Surrogate-model predictions for real and hypothetical materials (not first-principles results).

| formula | space group | functional | product of resistivity and mean free path [×10⁻¹⁶ Ω m²] |
|---|---|---|---|
| orthorhombic Al1 Ga4 Ge6 Mg2 Sn2 | Immm, no. 71 | ML-r2SCAN | 26.0 |